Surrogate-model predictions

Q: What does estimated HSE06 give for a native O interstitial neighboring an interstitial Na atom in α-quartz silica (P3221, trigonal)?
A: The complex binding energy for (Na_{i}-O_{i})^{1-} formed from Na_{i}^{1+} + O_{i}^{2-} (positive = bound) is 2.9 eV.

Task: estimate the ML-estimated HSE06 result for a substitutional Se impurity at the Si site neighboring a substitutional Mg impurity at the Si site in 4H-silicon carbide.
Answer: complex binding energy for (Mg_{Si}-Se_{Si})^{2-} formed from Mg_{Si}^{2-} + Se_{Si}^{0} (positive = bound) 0.45 eV

Task: estimate the surrogate HSE06 result for an interstitial Na atom neighboring substitutional Ti in α-germanium.
Answer: complex binding energy for (Ti_{Ge}-Na_{i})^{1+} formed from Ti_{Ge}^{0} + Na_{i}^{1+} (positive = bound) 0.13 eV

Task: estimate the ML-HSE06 result for a substitutional Cu impurity at the Zr site neighboring a substitutional As impurity at the Zr site in zircon-type ZrSiO4.
Answer: complex binding energy for (As_{Zr}-Cu_{Zr})^{4-} formed from As_{Zr}^{1-} + Cu_{Zr}^{3-} (positive = bound) -0.37 eV

Task: estimate the ML-HSE06 result for an interstitial F atom neighboring a Te-on-Zn antisite in cubic zinc telluride.
Answer: complex binding energy for (Te_{Zn}-F_{i})^{1-} formed from Te_{Zn}^{0} + F_{i}^{1-} (positive = bound) 0.27 eV

Q: What does estimated HSE06 give for an interstitial Cl atom neighboring a substitutional Si impurity at the Zr site in m-zirconia?
A: The complex binding energy for (Si_{Zr}-Cl_{i})^{0} formed from Si_{Zr}^{0} + Cl_{i}^{0} (positive = bound) is 1.08 eV.

Q: What does ML-HSE06 give for an interstitial Cu atom neighboring a substitutional In impurity at the Ge site in rutile germanium dioxide?
A: The complex binding energy for (In_{Ge}-Cu_{i})^{1+} formed from In_{Ge}^{1-} + Cu_{i}^{2+} (positive = bound) is 0.96 eV.

Task: estimate the estimated HSE06 result for a substitutional Se impurity at the N site neighboring a substitutional Sb impurity at the Si site in sinoite (disilicon dinitride oxide).
Answer: complex binding energy for Fermi energy at the valence band edge (positive = bound) -0.9 eV